At the ML-r2SCAN+rVV10 level, RbTmS2(0001) on GeSb2Te4(0001) (remark: this method failed a lab check) shows an interfacial work of separation of 0.25 J/m2. According to ML-r2SCAN+rVV10, R-3m GeSb2Te4(0001) on Fm-3m ThP(100) (remark: this method failed a lab check) has an interfacial work of separation of 0.86 J/m2. According to ML-r2SCAN+rVV10, HfB12(110) on Ar(100) (remark: this method failed a lab check) has an interfacial work of separation of 0.17 J/m2. According to ML-r2SCAN+rVV10, LaRu2(100) on AlGaN2(100) [wurtzite (11-20)] (remark: this method failed a lab check) has an interfacial work of separation of 2.73 J/m2. At the ML-r2SCAN+rVV10 level, SrHfO3(010) on YF3(101) (remark: this method failed a lab check) shows an interfacial work of separation of 1.43 J/m2. At the ML-r2SCAN+rVV10 level, Fm-3m Co2MnAl(111) on Fm-3m Cu(111) (remark: this method failed a lab check) shows an interfacial work of separation of 3.53 J/m2. At the ML-r2SCAN+rVV10 level, Ir3Si(101) on Rh2O3(100) (remark: this method failed a lab check) shows an interfacial work of separation of 3.02 J/m2. At the ML-r2SCAN+rVV10 level, AgLaOS(001) on BaO(100) (remark: this method failed a lab check) shows an interfacial work of separation of 1.10 J/m2. At the ML-r2SCAN+rVV10 level, Nb3B4(001) on Au(100) (remark: this method failed a lab check) shows an interfacial work of separation of 3.68 J/m2. At the ML-r2SCAN+rVV10 level, F-43m InAs(110) on Fm-3m BaS(100) (remark: this method failed a lab check) shows an interfacial work of separation of 0.38 J/m2. According to ML-r2SCAN+rVV10, Pm-3m CuAu3(111) on I-42d CdSnP2(110) (remark: this method failed a lab check) has an interfacial work of separation of 1.54 J/m2. According to ML-r2SCAN+rVV10, Pd(100) on PbTe(100) (remark: this method failed a lab check) has an interfacial work of separation of 2.34 J/m2. According to ML-r2SCAN+rVV10, Cs(100) on Ge(100), coincidence cell 2 (remark: this method failed a lab check) has an interfacial work of separation of 1.08 J/m2. According to ML-r2SCAN+rVV10, Fm-3m LaN(100) on I-42d ZnGeP2(110) (remark: this method failed a lab check) has an interfacial work of separation of 1.08 J/m2. At the ML-r2SCAN+rVV10 level, Hf2S(0001) on Al(100) (remark: this method failed a lab check) shows an interfacial work of separation of 3.51 J/m2. At the ML-r2SCAN+rVV10 level, Fm-3m MgO(100) on Fm-3m HgS(100) (remark: this method failed a lab check) shows an interfacial work of separation of 0.45 J/m2.